Rough figures, taken from calculations and perturbed at random

baddeleyite-type hafnia, silicon replacing hafnium adjacent to titanium replacing hafnium; approximate HSE06 hybrid DFT; transition level ε(0/1-) measured from the VBM 3.89 eV
theta-aluminum oxide, magnesium replacing aluminum adjacent to nitrogen replacing oxygen; approximate HSE06 hybrid DFT (remark: Mg_Al–N_O(+3) has rearranged away from the named sites; the host may rearrange around Mg_Al–N_O(+3)); transition level ε(3+/2+) measured from the VBM 0.14 eV